| crystal | space group | case | method | result |
|---|---|---|---|---|
| Ti2O2F3 | Cc | - | ML-PBEsol+U | εs 22.5 |
| AlVO4 (aluminum orthovanadate) | P2/c | at 300 K | ML-r2SCAN+U | isotope-pure lattice thermal conductivity (LTC) 8.4 W/mK |
| Ba(110) on top of SrHfO3(001) (orthorhombic perovskite type) | - | - | ML-r2SCAN+rVV10 with HSE06 band edges | n-type Schottky barrier height 0.85 eV |
| NiFe2O4 | Ima2 | - | ML-r2SCAN+U and HSE06 | εs 13.8 |
| Zr4GaC3 | P63/mmc | neutral C vacancy, C-rich | ML-DFT-r2SCAN | defect formation energy 2.43 eV |
| Li4CoFeS4 | P3m1 | Fe migration by the interstitial mechanism, charge: 1, path: the easiest | ML-HSE06 on a learned potential's paths | migration barrier 0.76 eV |
| Cs4PuMo4O16 | I41/a | - | ML-DFT-HSE06 | estimated Eg 3.60 eV |
| Sc5As4Pd2 | C2/m | - | ML-DFT-r2SCAN | estimated Eg 0.00 eV |